These notes report only estimates from a machine-learned model of what the named methods would give, not calculations or measurements. Some random noise has been added.

The surrogate HSE06 result for the full dissociation energy (cost of separating the cluster into a vacancy and individual dopants, all neutral) of the vacancy-dopant cluster Te3V in Ge is 7.1 eV.
Checked the surrogate HSE06 pair binding strength (energy by which the neutral pair lies below its separate neutral constituents) for the first-neighbour pair formed by Pd at an interstitial site and substitutional Ni in Ge and got 1.2 eV.
The entry for Li occupying one Si site as a nearest neighbour of vanadium occupying one Si site in Si (Fd-3m) records the surrogate HSE06 pair binding energy (energy of the isolated neutral defects minus that of the neutral pair) as about 3.1 eV.
The neutral-state binding energy obtained with surrogate HSE06 for SiGe containing the Re-on-Ge substitution and Ni substituting for Si as nearest neighbours is 0.9 eV.
Modelling the Cl_i defect directly beside the Y-on-Si substitution in silicon with surrogate HSE06, one finds that the neutral-pair binding energy is 2.3 eV.
Applied to the 1NN complex of the Pd-on-Ge substitution with Se at a site normally held by Ge in SiGe, ordered as zinc blende (the real alloy is random), surrogate HSE06 gives the defect-pair binding energy (all species neutral, positive for attraction) as 1.7 eV.
If you need the pair binding energy for Zn at an interstitial site with the Na_Si substitutional defect as its nearest neighbour in SiGe (remark: all defects neutral), surrogate HSE06 gives 4.04 eV.
In this work, the defect-pair binding energy (all species neutral, positive for attraction) for silicon with an interstitial W atom sitting right next to one As atom in place of a host Si atom at the surrogate HSE06 level is about 0.01 eV.
The pair binding strength (energy by which the neutral pair lies below its separate neutral constituents) obtained with surrogate HSE06 for an extra Hf atom between lattice sites immediately neighbouring one Hf atom in an interstitial position in silicon is 1.7 eV.
Turning to the Mn interstitial trapped by a vacancy whose nearest neighbours include four Te in germanium, the surrogate HSE06 interstitial binding energy (relative to the existing neutral cluster and a distant neutral interstitial, positive if bound) amounts to 0.7 eV.
Using surrogate HSE06, we find that the pair binding strength (energy by which the neutral pair lies below its separate neutral constituents) for the H interstitial with Sr on the Si sublattice as its nearest neighbour in SiGe, ordered as zinc blende (the real alloy is random) is 2.0 eV.
What does surrogate HSE06 give for the association energy (energy released on pairing, with all species neutral) of interstitial S in the first coordination shell of the W_Ge substitutional defect in SiGe, ordered as zinc blende (the real alloy is random)? about 1.8 eV.
Checked the surrogate HSE06 total neutral-cluster binding energy for the vacancy-centred Zn3BeV cluster in germanium and got about 3.0 eV.
The entry for the BN2V complex in Ge (Fd-3m) records the surrogate HSE06 full dissociation energy (cost of separating the cluster into a vacancy and individual dopants, all neutral) as about 3.4 eV.
